Rough figures, taken from calculations and perturbed at random

Task: estimate the approximate HSE06 result for the Cd_Ga-Cd_Ga complex in wurtzite GaN (P63mc).
Answer: transition level above valence band (-1/-2) 0.89 eV

Q: What does approximate HSE06 give for the Zr_Hf-O_i complex in monoclinic HfO2 (P21/c)?
A: The 0/-2 charge-state transition energy above the VBM is 2.59 eV.